Surrogate-model predictions for possibly hypothetical materials (not simulated directly):

ML-r2SCAN+rVV10 gives I41md NbP(001) on Fm-3m Cu(111), fit 2 (remark: this method failed a lab check) a work of separation (WoS) of 3.76 J/m^2.
ML-r2SCAN+rVV10 predicts that ScF3(110) deposited on CoSi2(111) (remark: this method failed a lab check) has a work of separation (WoS) of 0.84 J/m^2.
ML-r2SCAN+rVV10 gives Fe(110) deposited on TbNiSb(110) (remark: this method failed a lab check) a work of separation (WoS) of 3.04 J/m^2.
ML-r2SCAN+rVV10 gives LiF(100) deposited on Sb2S3(100) (remark: this method failed a lab check) a work of separation (WoS) of 0.18 J/m^2.
ML-r2SCAN+rVV10 predicts that Nb(110) deposited on HfSe3(001) (remark: this method failed a lab check) has a work of separation (WoS) of 2.61 J/m^2.
ML-r2SCAN+rVV10 predicts that P-6m2 NbN(10-10) on P4/nmm WO3(001) (remark: this method failed a lab check) has a work of separation (WoS) of 0.39 J/m^2.
ML-r2SCAN+rVV10 predicts that PrB6(111) deposited on SrGeTeO6(11-22) (remark: this method failed a lab check) has a work of separation (WoS) of 2.02 J/m^2.
ML-r2SCAN+rVV10 predicts that P4/nmm InBi(001) on R-3m RbSmO2(0001) (remark: this method failed a lab check) has a work of separation (WoS) of 0.28 J/m^2.
ML-r2SCAN+rVV10 gives SrGa2Te4(010) deposited on PtP2(100) (remark: this method failed a lab check) a work of separation (WoS) of 0.65 J/m^2.
ML-r2SCAN+rVV10 predicts that Pm-3m TbZn(100) on F-43m ZnS(110) (remark: this method failed a lab check) has a work of separation (WoS) of 2.13 J/m^2.
ML-r2SCAN+rVV10 predicts that Au(110) deposited on BaMg2Bi2(0001) (remark: this method failed a lab check) has a work of separation (WoS) of 1.71 J/m^2.
ML-r2SCAN+rVV10 predicts that Pnma Sr2Sn(101) on Fm-3m CaO(100) (remark: this method failed a lab check) has a work of separation (WoS) of 0.62 J/m^2.
ML-r2SCAN+rVV10 gives CuRhO2(01-12) deposited on Nb(110) (remark: this method failed a lab check) a work of separation (WoS) of 3.88 J/m^2.
ML-r2SCAN+rVV10 gives ScAlN2(110) [wurtzite (10-10)] deposited on cubic SrZrO3(100), lattice match 4 (remark: this method failed a lab check) a work of separation (WoS) of 2.28 J/m^2.
ML-r2SCAN+rVV10 gives Ca2Si(100) deposited on InP(100) (remark: this method failed a lab check) a work of separation (WoS) of 1.80 J/m^2.
ML-r2SCAN+rVV10 gives Cu2CdSnTe4(001) deposited on Cu(111), lattice match 3 (remark: this method failed a lab check) a work of separation (WoS) of 1.43 J/m^2.
ML-r2SCAN+rVV10 gives F-43m AlSb(100) on Fm-3m BaSe(100) (remark: this method failed a lab check) a work of separation (WoS) of 0.66 J/m^2.
ML-r2SCAN+rVV10 predicts that In(101) deposited on HfN(100) (remark: this method failed a lab check) has a work of separation (WoS) of 1.50 J/m^2.
ML-r2SCAN+rVV10 predicts that F-43m GaSb(100) on Pa-3 FeS2(100) (remark: this method failed a lab check) has a work of separation (WoS) of 1.00 J/m^2.
ML-r2SCAN+rVV10 gives P42/mnm FeF2(110) on I-42d AgAlTe2(110) (remark: this method failed a lab check) a work of separation (WoS) of 0.89 J/m^2.
ML-r2SCAN+rVV10 gives SrPd5(0001) deposited on Ag3PS4(010) (remark: this method failed a lab check) a work of separation (WoS) of 1.89 J/m^2.
ML-r2SCAN+rVV10 gives Im-3m Li(110) on P312 SrGeTeO6(11-22) (remark: this method failed a lab check) a work of separation (WoS) of 3.95 J/m^2.
ML-r2SCAN+rVV10 predicts that YInO3(11-20) deposited on CuAl(001) (remark: this method failed a lab check) has a work of separation (WoS) of 2.00 J/m^2.
ML-r2SCAN+rVV10 gives CaO2(001) deposited on TiO2(100) (P4_2/mnm) (remark: this method failed a lab check) a work of separation (WoS) of 0.35 J/m^2.
ML-r2SCAN+rVV10 gives Na(110) deposited on BaMg2Bi2(10-11), lattice match 4 (remark: this method failed a lab check) a work of separation (WoS) of 0.49 J/m^2.
ML-r2SCAN+rVV10 gives Hf3AlN(001) deposited on Nb4AlC3(0001) (remark: this method failed a lab check) a work of separation (WoS) of 3.78 J/m^2.
ML-r2SCAN+rVV10 predicts that PrOBr(001) deposited on ZrS(001) (remark: this method failed a lab check) has a work of separation (WoS) of 0.44 J/m^2.
ML-r2SCAN+rVV10 predicts that InTe(111) deposited on Zn2SiO4(21-31) (remark: this method failed a lab check) has a work of separation (WoS) of 0.90 J/m^2.
ML-r2SCAN+rVV10 predicts that Ti2GaC(0001) deposited on BaSnO3(100) (remark: this method failed a lab check) has a work of separation (WoS) of 4.42 J/m^2.
ML-r2SCAN+rVV10 gives P63mc BeO(11-20) on R-3m NaInSe2(10-14) (remark: this method failed a lab check) a work of separation (WoS) of 0.42 J/m^2.
ML-r2SCAN+rVV10 gives WC(10-10) deposited on TbHg(100) (remark: this method failed a lab check) a work of separation (WoS) of 4.04 J/m^2.
ML-r2SCAN+rVV10 predicts that Pm(0001) deposited on 6H SiC(10-10) (remark: this method failed a lab check) has a work of separation (WoS) of 4.02 J/m^2.